Predictions of a model fitted to DFT (not simulated directly):

ML-r2SCAN+rVV10 predicts that GeO6Sr2Ti [P4/mmm] has a Pugh's ratio B/G of 1.49. ML-r2SCAN+rVV10 predicts that K2S2SiTe [C2/m] has an estimated SOC-corrected minimum direct gap of 2.41 eV.